Rough figures, taken from calculations and perturbed at random

monoclinic ZrO2, F on O's site next to interstitial H by approximate HSE06 -> position of the +2/0 level above the VBM 4.23 eV
wurtzite AlN, C_N-C_N pair by approximate HSE06 -> ε(+2/0) referenced to the valence band edge 1.24 eV
α-Al2O3, Cl_O-Cl_O complex by approximate HSE06 -> equilibrium binding energy at mid-gap -0.04 eV
monoclinic HfO2 [P21/c], N_O-Sn_Hf complex by approximate HSE06 -> (+4/+2) level measured from the valence band maximum 0.62 eV